# ML estimates for known or invented materials

Task: estimate the ML-r2SCAN+rVV10 result for a PbSe (100) (Fm-3m)/SrTe (100) (Fm-3m) junction (remark: this method failed a lab check).
Answer: work of separation 0.57 J/m²

Task: estimate the ML model of an optimally tuned hybrid with spin-orbit coupling result for RbCeCdTe3 (space group #164).
Answer: estimated band gap 2.80 eV

Q: What does ML-r²SCAN give for SrW2Si2Fe (space group #123)?
A: The plasma frequency is 2.85 eV.

Task: estimate the ML-r²SCAN result for YFeIn3 (space group #65).
Answer: energy of formation -0.23 eV per atom